## CoSbWO6 (P-31c)
ML-HSE06 results
estimated min. direct gap: 2.38 eV